These calculated values have been blurred a little, so none is exact

compound & symmetry & case & theory & migration barrier for 3D percolation [eV] \\
\hline
CaF₂ & Fm-3m, No. 225 & calcium-vacancy-assisted migration of calcium-site gallium, fluorite-type, singly negative & approximate DFT-r2SCAN & 2.17 \\